Machine-learning estimates for possibly hypothetical materials.

Ca (001)/Si<sub>3</sub>N<sub>4</sub> (0001) (α-silicon nitride structure) interface by ML-r2SCAN+rVV10 (remark: this method failed a lab check) → W<sub>adh</sub> (upper limit 2 × metal surface energy) 1.1 J/m²
Zr (0001)/Ta-terminated Ta<sub>2</sub>B (001) (CuAl2 type) interface by ML-r2SCAN+rVV10 (remark: this method failed a lab check) → W<sub>adh</sub> (upper limit 2 × metal surface energy) 3.9 J/m²
K (110)/SrHfO<sub>3</sub> (001) (orthorhombic perovskite type) interface by ML-r2SCAN+rVV10 (remark: this method failed a lab check) → W<sub>adh</sub> (upper limit 2 × metal surface energy) 0.27 J/m²
Ba(110) on LiTaO3(11−20) (lithium niobate structure) by ML-r2SCAN+rVV10 (remark: this method failed a lab check) → W<sub>adh</sub> (upper limit 2 × metal surface energy) 0.8 J/m²
Pd (001)/C-terminated MoC (0001) (tungsten carbide type) interface by ML-r2SCAN+rVV10 (remark: this method failed a lab check) → W<sub>adh</sub> (upper limit 2 × metal surface energy) 4.1 J/m²
Sn (100)/HfGeO<sub>4</sub> (001) (scheelite type) interface by ML-r2SCAN+rVV10 (remark: this method failed a lab check) → W<sub>adh</sub> (upper limit 2 × metal surface energy) 0.43 J/m²
Al (001)/La<sub>2</sub>SiO<sub>5</sub> (−101) (X1 oxyorthosilicate type) interface by ML-r2SCAN+rVV10 (remark: this method failed a lab check) → W<sub>adh</sub> (upper limit 2 × metal surface energy) 0.9 J/m²
Rh (111)/Ga<sub>2</sub>O<sub>3</sub> (11−20) (corundum structure) interface by ML-r2SCAN+rVV10 (remark: this method failed a lab check) → W<sub>adh</sub> (upper limit 2 × metal surface energy) 1.8 J/m²
Rh (001)/Ta<sub>2</sub>C (01−12) (anti-CdI2 type) interface by ML-r2SCAN+rVV10 (remark: this method failed a lab check) → W<sub>adh</sub> (upper limit 2 × metal surface energy) 5 J/m²
Os (0001)/N-terminated Ti<sub>3</sub>AlN (001) (antiperovskite type) interface by ML-r2SCAN+rVV10 (remark: this method failed a lab check) → W<sub>adh</sub> (upper limit 2 × metal surface energy) 4.3 J/m²
Nb(110) on NiSi(111) (MnP structure) by ML-r2SCAN+rVV10 (remark: this method failed a lab check) → W<sub>adh</sub> (upper limit 2 × metal surface energy) 4.3 J/m²
Cd(0001) on Ta-ended Ta2AlC(0001) (211 MAX structure) by ML-r2SCAN+rVV10 (remark: this method failed a lab check) → W<sub>adh</sub> (upper limit 2 × metal surface energy) 0.9 J/m²